Machine-learning estimates, not calculations

Ccce AuSn4(001) on Fm-3m TiN(100) | ML-predicted r²SCAN+rVV10 | work of separation: 0.86 J m⁻²
film of LaRhO₃(110) on FeP₂(001) | ML-predicted r²SCAN+rVV10 | work of separation: 3.03 J m⁻²
film of Tb(0001) on Ta₂C(011̄1) | ML-predicted r²SCAN+rVV10 | work of separation: 3.11 J m⁻²
film of PrCd(111) on YB₂(101̄1) | ML-predicted r²SCAN+rVV10 | work of separation: 2.11 J m⁻²
film of Mg₄Nb₂O₉(0001) on hexagonal CdSe(0001)A | ML-predicted r²SCAN+rVV10 | work of separation: 0.75 J m⁻²
Cmcm BaZnOS(010) on P63/mmc SrAgP(10-12) | ML-predicted r²SCAN+rVV10 | work of separation: 0.6 J m⁻²
Li(110) on GeO2(110) (rutile structure) | ML-predicted r²SCAN+rVV10 (remark: this method failed a lab check: a work of adhesion's change between two substrates) | work of separation: 2.36 J m⁻²
film of V₈N(100) on ScNbO₄(110) | ML-predicted r²SCAN+rVV10 (remark: this method failed a lab check: work of separation) | work of separation: 2.21 J m⁻²
Ir(111)–SrMoO₃(110) interface | ML-predicted r²SCAN+rVV10 (remark: this method has passed no lab check, and failed one on pairs that react) | work of separation: 2.3 J m⁻²
I4/mmm TiAl3(112) on Fm-3m Ir2P(110) | ML-predicted r²SCAN+rVV10 | work of separation: 4.01 J m⁻²
film of Zr₅Te₄(100) on GaSb(110) | ML-predicted r²SCAN+rVV10 (remark: this method failed a lab check: work of separation) | work of separation: 0.58 J m⁻²
film of ThNi₂(101̄1) on PrBr₃(101̄0) | ML-predicted r²SCAN+rVV10 (remark: this method failed a lab check: work of separation) | work of separation: 0.62 J m⁻²